Estimates, from a fitted model

Columns: ML-estimated direct band gap [eV]; ML-estimated atomic volume Ω [Å³]
Pb0.56Ge0.44In6Te10: 1.1 34.6
Ba0.1Ge0.9S: 1.8 23.0
Rb2AgBiBr2.15I3.85: 2.2 39.5
K2Ta4O11: 4.5 13.97
Ba5Sr3Lu4O14: 4.7 17.36
K3AsSe0.7S3.3: 3.0 28.6
C2SeS1.9O0.1N2: 2.9 19.81
Sr3Mg3P4: 2.2 24.9
Ag2ZnPdO4: 1.4 12.79
Ba2H2S2O9: 8.0 13.61
NaLiIn2H10S2: 4.2 13.42
Ge0.31Mn0.69S: 1.8 19.07
BeGaAgS3: 3.5 18.67
Ca6InN5: 2.3 17.59
CoGe3Sb3: 0.24 21.9
BaTmCuSe3: 2.2 25.2
TiRhSb: 2.3 18.61
Ca2H3Cl: 3.9 14.48
Pm-3m Mg3AsP: 2.1 20.8
TeSi: 1.3 26.9
Zn0.24Cd0.76O: 2.2 12.40
CaZn3Ti4O12: 3.8 10.43
Tl4Mo3WO12: 2.7 16.55
Eu3Na2Sn2Se8: 1.7 28.7